Machine-learning estimates, not calculations

Within ML-predicted r²SCAN+rVV10, an Al4C3(0001)/ZrSiO4(100) junction is found to have a work of separation of 1.08 J/m².
Within ML-predicted r²SCAN+rVV10, a ZnRh2O4(110)/PbS(110) junction is found to have a work of separation of 2.21 J/m².
Within ML-predicted r²SCAN+rVV10, a Ba3SnO(100)/Ir(111) junction is found to have a work of separation of 2.49 J/m².
Within ML-predicted r²SCAN+rVV10, an AuBr(001)/CuGaO2(01-12) junction is found to have a work of separation of 0.31 J/m².
Within ML-predicted r²SCAN+rVV10, P-31c Ti6O(10-10) on R-3 Mo3Te4(10-11) is found to have a work of separation of 2.68 J/m².
Within ML-predicted r²SCAN+rVV10, a ScGe(010)/Ti2AlN(10-10) junction is found to have a work of separation of 1.34 J/m².
a Cu2SnTe3(101)/Cu(111) junction was studied in ML-predicted r²SCAN+rVV10, where its work of separation equals 1.52 J/m².
P6/mmm LaGa2(10-12) on Fm-3m Ag(110) was studied in ML-predicted r²SCAN+rVV10, where its work of separation equals 2.01 J/m².
P63/mmc TaS2(0001) on P63/mmc CuS(0001) was studied in ML-predicted r²SCAN+rVV10, where its work of separation equals 1.01 J/m².
I4/mcm W2B(101) on F-43m InSb(110) was studied in ML-predicted r²SCAN+rVV10 (remark: this method failed a lab check: work of separation), where its work of separation equals 2.42 J/m².
Within ML-predicted r²SCAN+rVV10, a CaTiO3(010)/ZnGa2Te4(100) junction is found to have a work of separation of 0.31 J/m².
the TiSi(001) (FeB type)/Ce(001) interface was studied in ML-predicted r²SCAN+rVV10 (remark: this method has passed no lab check, and failed one on pairs that react), where its work of separation equals 2.71 J/m².
Within ML-predicted r²SCAN+rVV10, I-42d AgInS2(110) on P3121 BeF2(01-11) is found to have a work of separation of 0.63 J/m².
a PrB6(111)/TaN(11-20) (P-6m2) junction was studied in ML-predicted r²SCAN+rVV10, where its work of separation equals 3.07 J/m².
Within ML-predicted r²SCAN+rVV10, an Ag(111)/K2PdCl6(111) junction (remark: this method failed a lab check: work of separation) is found to have a work of separation of 0.99 J/m².
P4/mmm MnIr(110) on P63/mmc AuSn(0001) was studied in ML-predicted r²SCAN+rVV10, where its work of separation equals 2.99 J/m².
Within ML-predicted r²SCAN+rVV10, Fm-3m Co2MnAl(100) on Fm-3m Cu(111) is found to have a work of separation of 3.4 J/m².
Within ML-predicted r²SCAN+rVV10, an InBi(102)/LaRu2(111) junction is found to have a work of separation of 2.17 J/m².
Within ML-predicted r²SCAN+rVV10, a Ru(10-11)/AuSn(0001) junction is found to have a work of separation of 3.21 J/m².
an Au(111)/Ba2CaWO6(101) junction was studied in ML-predicted r²SCAN+rVV10 (remark: this method failed a lab check: work of separation), where its work of separation equals 0.68 J/m².
Within ML-predicted r²SCAN+rVV10, the Mo2C(110) (ζ-Fe2N type)/Pt(001) interface (remark: this method has passed no lab check, and failed one on pairs that react) is found to have a work of separation of 4.69 J/m².
Within ML-predicted r²SCAN+rVV10, an AlInP2(001) [zincblende (100)]/Rb2Se3(010) junction is found to have a work of separation of 0.57 J/m².
Within ML-predicted r²SCAN+rVV10, a BeO2H2(101)/hexagonal MoTe2(0001) junction is found to have a work of separation of 0.21 J/m².
a LaFeO3(110)/Co3O4(111) junction was studied in ML-predicted r²SCAN+rVV10, where its work of separation equals 1.73 J/m².